These calculated values have been blurred a little, so none is exact.

The value we adopt for the approximate HSE06 relative energy (As site in bulk-like GaAs vs. main interface site) of substitutional C on the As site at the AlAs/GaAs(001) interface (1.56×10¹⁴ cm⁻²) is 0.46 eV.
For a substitutional Y impurity at the Ti site (Y_Ti) in anatase (TiO2), the approximate r2SCAN E(0/−) - E_VBM is -0.02 eV.
System: Hf3Mo in contact with a-ZrO2 (remark: a learned potential made the glass); functional: approximate r2SCAN; unrelaxed interfacial separation energy per unit area: 4.32 J/m^2.
For vacancy-mediated Ni diffusion on the Rh sublattice in Rh (Fm-3m, fcc), we find the approximate r2SCAN formation energy ΔEf per vacancy to be about 1.4 eV.
In the approximate r²SCAN+rVV10 with HSE06 band edges description of a LaCuO3(01-12) (R-3c)/As2Te3(001) (C2/m) stack (remark: this method failed a lab check: a barrier's change between two metals on one substrate), the p-type SBH is about -0.06 eV.
With approximate r2SCAN, the solute energy within In0.5Al0.5As referenced to that within InP for B in place of Al or In at the interface of In0.5Al0.5As on InP(001) (1.43×10¹⁴ per cm²) is 0.08 eV.
Our approximate r²SCAN (VASP, on a learned potential's structure, cutoff ev: 450, mesh ang: 32) estimate of the grain boundary segregation energy per defect for the Σ3(112) copper grain boundary with sulfur in interstice 1 and oxygen replacing the host atom at the tight site is -1.18 eV.
For the valence band offset of Mg3NF3 with respect to CsHgF3 for a Mg3NF3(100) (Pm-3m)/CsHgF3(100) (Pm-3m) junction, the approximate r²SCAN+rVV10 with HSE06 band edges value is about 0.73 eV.
Within approximate HSE06, the binding energy for neutral defects (energy released on pairing) for a substitutional Be impurity at the Ga site complexed with a substitutional In impurity at the Ga site (Be_Ga–In_Ga) in zincblende GaAs comes to 0.1 eV.
Approximate r²SCAN (Ansatz, relaxing) predicts the grain boundary segregation energy per defect for a Σ3(112) grain boundary in Cu with S at interstitial site 1, O at interstitial site 2 and substitutional O at the tight site to be -0.62 eV.
When Ge on Al's site next to Ti on Al's site in alpha-Al2O3 (R-3c) (remark: some electrons of Ge_Al(-3) may be the host's own) is treated with approximate HSE06, the binding energy for Ge_Al³⁻ + Ti_Al⁻ -> (Ge_Al-Ti_Al)⁴⁻ (energy released on pairing) is -0.70 eV.
Our approximate r2SCAN estimate of the band line-up shift (Si0.5Ge0.5 minus Si) for Pb in place of Ge or Si at the interface of Si0.5Ge0.5 on Si(110) (0.6×10¹⁴ per cm²) (remark: the alloy is an ordered stand-in) is 0.02 eV.
